Formula  Space group  Theory  Result
SrNbAl9Ni4 intermetallic  R3m, #160  ML-DFT (r2SCAN)  elastic constant (C44) 70.2 GPa
AgCs2VF6  Pmm2  ML-r2SCAN+U shifted to the HSE06 gap  Abbe number 62.5
C4H14GaAs  Cm, #8  ML-r2SCAN with spin–orbit coupling  r2SCAN gap with the coupling 4.84 eV
zinc rhodium fluoride Zn2RhF8  C2/m, #12  ML-DFT (r2SCAN)  zero point energy 51.9 meV/atom